{"compound": "Al2VTe4", "space_group": "R-3m, rhombohedral", "system": "neutral vacant Te site, Te-rich", "method": "ML-HSE", "formation enthalpy [eV]": 2.72}
{"compound": "Ag3Pt3O10", "space_group": "I-4m2", "system": "neutral O vacancy, O-rich", "method": "ML-r²SCAN", "formation enthalpy [eV]": 0.57}
{"compound": "LiCa3GePd4", "space_group": "P4/mcc, tetragonal", "system": "neutral vacant Pd site, Pd-rich", "method": "ML-r²SCAN", "formation enthalpy [eV]": 1.21}
{"compound": "ZrV3S6", "space_group": "Pm", "system": "neutral S vacancy, S-rich", "method": "ML-r²SCAN", "formation enthalpy [eV]": 3.09}
{"compound": "BaSr2Au2", "space_group": "P4/mbm", "system": "neutral Au vacancy, Au-rich", "method": "ML-r²SCAN", "formation enthalpy [eV]": 1.68}
{"compound": "Ba7Hf(BO3)6", "space_group": "R-3, rhombohedral", "system": "neutral vacant O site, O-rich", "method": "ML-r²SCAN", "formation enthalpy [eV]": 6.23}
{"compound": "Al3Tl3InGaAs8", "space_group": "P1, triclinic", "system": "neutral vacant Al site, Al-rich", "method": "ML-r²SCAN", "formation enthalpy [eV]": 3.44}
{"compound": "TiAsNi2", "space_group": "Amm2, orthorhombic", "system": "neutral vacant Ni site, Ni-rich", "method": "ML-r²SCAN", "formation enthalpy [eV]": 0.51}
{"compound": "Mn6AuSi", "space_group": "C2/m", "system": "neutral Mn vacancy, Mn-rich", "method": "ML-r²SCAN", "formation enthalpy [eV]": 1.06}
{"compound": "In2ScSe", "space_group": "I41/amd", "system": "neutral Se vacancy, Se-rich", "method": "ML-r²SCAN+rVV10", "formation enthalpy [eV]": 3.29}
{"compound": "Li3Co3Ge8", "space_group": "P4332, cubic", "system": "neutral vacant Ge site, Ge-rich", "method": "ML-r²SCAN", "formation enthalpy [eV]": 0.77}
{"compound": "SrEuO3", "space_group": "P21/c, monoclinic", "system": "neutral vacant O site, O-rich", "method": "ML-r²SCAN", "formation enthalpy [eV]": 0.81}
{"compound": "SrB4Al6O16", "space_group": "Pm", "system": "neutral O vacancy, O-rich", "method": "ML-r²SCAN", "formation enthalpy [eV]": 6.47}
{"compound": "CaMg3ZnIn3", "space_group": "P4/mmm, tetragonal", "system": "neutral vacant Zn site, Zn-rich", "method": "ML-r²SCAN", "formation enthalpy [eV]": 0.40}
{"compound": "Hf4AgAu2", "space_group": "Cmcm, orthorhombic", "system": "neutral vacant Au site, Au-rich", "method": "ML-r²SCAN", "formation enthalpy [eV]": 2.59}
{"compound": "Zn2TeS", "space_group": "R3m, rhombohedral", "system": "neutral vacant Zn site, Zn-rich", "method": "ML-r²SCAN+rVV10", "formation enthalpy [eV]": 1.97}
{"compound": "Ni6Fe10O21", "space_group": "P-3, trigonal", "system": "neutral vacant O site, O-rich", "method": "ML-r²SCAN+U", "formation enthalpy [eV]": 3.76}
{"compound": "Zn5Se4Te", "space_group": "I-4, tetragonal", "system": "neutral vacant Zn site, Zn-rich", "method": "ML-r²SCAN+rVV10", "formation enthalpy [eV]": 3.29}
{"compound": "RbCu9Sn4", "space_group": "R-3m, rhombohedral", "system": "neutral vacant Sn site, Sn-rich", "method": "ML-r²SCAN", "formation enthalpy [eV]": 1.36}
{"compound": "GdBi7W2Te2O24", "space_group": "P1, triclinic", "system": "neutral vacant O site, O-rich", "method": "ML-r²SCAN+U", "formation enthalpy [eV]": 1.85}
{"compound": "HfW", "space_group": "Amm2, orthorhombic", "system": "neutral vacant Hf site, Hf-rich", "method": "ML-r²SCAN", "formation enthalpy [eV]": 3.46}
{"compound": "Ni2Sb2Se5", "space_group": "P3m1, trigonal", "system": "neutral vacant Se site, Se-rich", "method": "ML-r²SCAN", "formation enthalpy [eV]": 1.33}
{"compound": "Sr2Pd2Ge", "space_group": "Fdd2, orthorhombic", "system": "neutral vacant Sr site, Sr-rich", "method": "ML-r²SCAN", "formation enthalpy [eV]": 1.90}
{"compound": "arsenic trioxide (As2O3)", "space_group": "P42/n, tetragonal", "system": "neutral vacant As site, As-rich", "method": "ML-r²SCAN", "formation enthalpy [eV]": 4.20}